Surrogate-model predictions

When a film of Mg(10-10) on Ti4O5(101) is calculated with surrogate r2SCAN+rVV10, the interfacial work of separation is 2.06 J m⁻².

When a film of Ta(110) on SrGeTeO6(11-20) is calculated with surrogate r2SCAN+rVV10 (remark: this method failed a lab check: work of separation), the interfacial work of separation is 4.48 J m⁻².

When a film of LaGa2(10-11) on NiSi(001) is calculated with surrogate r2SCAN+rVV10, the interfacial work of separation is 2.31 J m⁻².

We ran surrogate r2SCAN+rVV10 on Fm-3m Th(100) on P4/nmm NdOBr(001) (remark: this method failed a lab check: work of separation) and found that its interfacial work of separation is 0.55 J m⁻².

When a film of Mn2Au(001) on PdSi(111) is calculated with surrogate r2SCAN+rVV10, the interfacial work of separation is 3.22 J m⁻².

We ran surrogate r2SCAN+rVV10 on a film of LaTe(100) on TbMg(111) and found that its interfacial work of separation is 1.17 J m⁻².

When a film of LaTaO4(100) on TlF(100) is calculated with surrogate r2SCAN+rVV10, the interfacial work of separation is 0.41 J m⁻².

When a film of PdSe2(001) on Te(10-10) is calculated with surrogate r2SCAN+rVV10, the interfacial work of separation is 0.39 J m⁻².

We ran surrogate r2SCAN+rVV10 on a film of Li(100) on Pd3S(111) and found that its interfacial work of separation is 2.65 J m⁻².

When a film of PrMg(100) on Y3Ge5(001) is calculated with surrogate r2SCAN+rVV10, the interfacial work of separation is 2.18 J m⁻².

We ran surrogate r2SCAN+rVV10 on a film of Co2MnGa(110) on NbFeSb(110) (remark: this method failed a lab check: work of separation) and found that its interfacial work of separation is 4.22 J m⁻².

When a film of V3S(110) on NdTe(100) is calculated with surrogate r2SCAN+rVV10, the interfacial work of separation is 1.69 J m⁻².

We ran surrogate r2SCAN+rVV10 on a film of SrCaSn(001) on Fe2O3(0001) and found that its interfacial work of separation is 2.82 J m⁻².

We ran surrogate r2SCAN+rVV10 on a film of Mo3B2(100) on YSe(100) and found that its interfacial work of separation is 2.35 J m⁻².

When a film of TaGe2(0001) on K(111) is calculated with surrogate r2SCAN+rVV10, the interfacial work of separation is 0.97 J m⁻².

When a film of CuAu(001) on ZrN(100) is calculated with surrogate r2SCAN+rVV10, the interfacial work of separation is 2.44 J m⁻².

When the Au(001)/Ti-terminated Mn5Si3-type Ti5Si3(10−11) interface is calculated with surrogate r2SCAN+rVV10 (remark: this method has passed no lab check, and failed one on pairs that react), the interfacial work of separation is 3.66 J m⁻².

When a film of Ti5Si3(10-11) on SrCuAs(11-20) is calculated with surrogate r2SCAN+rVV10 (remark: this method failed a lab check: work of separation), the interfacial work of separation is 1.86 J m⁻².

When P213 FeSi(110) on P21/c Ba2TiO4(10-1) is calculated with surrogate r2SCAN+rVV10, the interfacial work of separation is 1.46 J m⁻².

When a film of TiRe(100) on LaSe(100) is calculated with surrogate r2SCAN+rVV10, the interfacial work of separation is 2.47 J m⁻².

We ran surrogate r2SCAN+rVV10 on a film of BaO(100) on CaSe(100) and found that its interfacial work of separation is 0.48 J m⁻².

We ran surrogate r2SCAN+rVV10 on Pmmn Cu3Al(001) on P6/mmm YSi2(10-11) and found that its interfacial work of separation is 2.26 J m⁻².

We ran surrogate r2SCAN+rVV10 on Cmmm Ta5B6(010) on Fm-3m HfC(100) and found that its interfacial work of separation is 4.72 J m⁻².

When Pm-3m RuAl(110) on Ima2 Ba2In2O5(100) is calculated with surrogate r2SCAN+rVV10 (remark: this method failed a lab check: work of separation), the interfacial work of separation is 2.29 J m⁻².